# A fitted model's guesses for materials that may not exist (not calculations)

We ran ML-r²SCAN+U on monoclinic MoAlCa2O6 (space group C2/m) and found that its log moment slope with log volume is 0.34.

We ran ML-r²SCAN+U on Ni2Mn3O8 (space group C2/m) and found that its log moment slope with log volume is 0.43.

When tetragonal AlPd5Cr (space group P4/mmm) is calculated with ML-r2SCAN meta-GGA, the log moment slope with log volume is 0.51.

We ran ML-r2SCAN meta-GGA on monoclinic Co4Ge5 (space group P21/m) and found that its log moment slope with log volume is 3.89.

When monoclinic Ga2CrMnSr2F12 (space group C2/c) is calculated with ML-r²SCAN+U+rVV10, the log moment slope with log volume is 0.00.

We ran ML-r2SCAN meta-GGA on trigonal Cu22FeAs7 (space group P321) and found that its log moment slope with log volume is 0.61.

When C2H8Co3O10Se2 (space group P21/c) is calculated with ML-r²SCAN+rVV10, the log moment slope with log volume is 0.03.

We ran ML-r²SCAN+U on orthorhombic CoNiF5 (space group P212121) and found that its log moment slope with log volume is 0.04.

We ran ML-r2SCAN meta-GGA on tetragonal Ti3Ru4Mn (space group I4/mmm) and found that its log moment slope with log volume is 0.94.

We ran ML-r2SCAN meta-GGA on orthorhombic ruthenium disulfide (space group Pbca) and found that its log moment slope with log volume is 1.96.

When orthorhombic Rh6NiCr5 (space group Immm) is calculated with ML-r2SCAN meta-GGA, the log moment slope with log volume is 1.57.

When Fe6V2Sn (space group P-1) is calculated with ML-r2SCAN meta-GGA, the log moment slope with log volume is 1.11.